Estimated by a model fitted to DFT

Pt (111)/HfMo$_2$ (100) junction
functional: surrogate r²SCAN+rVV10
W$_{sep}$: 5.85 J m⁻²

Cu$_2$O (111)/Bi$_2$Te$_3$ (0001) junction
functional: surrogate r²SCAN+rVV10
W$_{sep}$: 0.62 J m⁻²

Cr(110) on W5Si3(101) (W5Si3 structure)
functional: surrogate r²SCAN+rVV10
remark: this method has passed no lab check, and failed one on pairs that react
W$_{sep}$: 3.96 J m⁻²

Pd$_3$Sn (110)/InVO$_4$ (010) junction
functional: surrogate r²SCAN+rVV10
remark: this method failed a lab check: work of separation
W$_{sep}$: 1.32 J m⁻²

P6/mmm YSi2(11-20) on Fm-3m Rb2PtCl6(111)
functional: surrogate r²SCAN+rVV10
remark: this method failed a lab check: work of separation
W$_{sep}$: 0.58 J m⁻²

Cmce P(010) on Pm-3m RbCaF3(110)
functional: surrogate r²SCAN+rVV10
W$_{sep}$: 0.31 J m⁻²

Sb (0001)/ThO$_2$ (111) (fluorite structure) interface
functional: surrogate r²SCAN+rVV10
remark: this method failed a lab check: a work of adhesion's change between two substrates
W$_{sep}$: 0.32 J m⁻²

WB (001)/SrMg$_2$As$_2$ (0001) junction
functional: surrogate r²SCAN+rVV10
remark: this method failed a lab check: work of separation
W$_{sep}$: 1.3 J m⁻²

Fd-3m ZrW2(100) on Fm-3m HoAs(100)
functional: surrogate r²SCAN+rVV10
W$_{sep}$: 2.46 J m⁻²

Fe$_2$B (101)/NiBr$_2$ (0001) junction
functional: surrogate r²SCAN+rVV10
remark: this method failed a lab check: work of separation
W$_{sep}$: 0.28 J m⁻²

P63/mmc C(0001) on I4/mcm Mo5Ge3(110)
functional: surrogate r²SCAN+rVV10
W$_{sep}$: 0.46 J m⁻²

PaN (111)/ThSe (100) junction
functional: surrogate r²SCAN+rVV10
W$_{sep}$: 1.95 J m⁻²

BaS$_3$ (001)/BAs (100) junction
functional: surrogate r²SCAN+rVV10
W$_{sep}$: 1.16 J m⁻²

Fe (100)/Sr (0001) junction
functional: surrogate r²SCAN+rVV10
W$_{sep}$: 1.65 J m⁻²

cubic Pr$_2$O$_3$ (110)/Cu$_3$TaSe$_4$ (110) junction
functional: surrogate r²SCAN+rVV10
W$_{sep}$: 1.12 J m⁻²

Zr (0001)/K$_2$Te (111) junction
functional: surrogate r²SCAN+rVV10
remark: this method failed a lab check: work of separation
W$_{sep}$: 0.73 J m⁻²